Please note that all values here are machine-learned estimates of the indicated method's results, not actual calculations or measurements. Some random noise has been added.

Entry for vanadium at an interstitial site at the interface of CaAl2 (relaxed from COD 1010450) on Si(111) (remark: an idealized interface): surrogate r2SCAN best-site segregation energy = about -0.7 eV.
Going by surrogate r2SCAN, the segregation energy (energy change on moving the dopant from inside the semiconductor to its most stable interface site) for an interstitial Na atom at the plane of contact between Ir (fcc) and Si(001) (remark: an idealized interface) should be -1.8 eV.
Density functional theory with surrogate r2SCAN puts the segregation energy (dopant energy at the best interface site minus that inside the semiconductor) for the Ca/Si(001) interface with substitutional S on the Si site (remark: an idealized interface) at -4.32 eV.
If surrogate r2SCAN is used for the Ta_i defect placed at the amorphous Dy2O3-on-SiGe(001) interface (remark: an idealized interface; a learned potential made the glass), the resulting minimum segregation energy (interface minus semiconductor interior, at the most favourable site) is -7.5 eV.
Surrogate r2SCAN predicts the interfacial dopant segregation energy for the Sr/Ge(001) interface with one Ni atom in an interstitial position (remark: an idealized interface) to be -1.37 eV.
In the surrogate r2SCAN description of the O interstitial at an interface site in the YPd3/Si(001) stack (remark: an idealized interface), the interface segregation energy is -0.18 eV.
Question: For an interstitial Al atom at the plane of contact between Yb and Si(001) (remark: an idealized interface), what is the segregation energy (final minus initial energy as the dopant leaves the semiconductor interior for the best interface site) in surrogate r2SCAN? Answer: -2.7 eV.
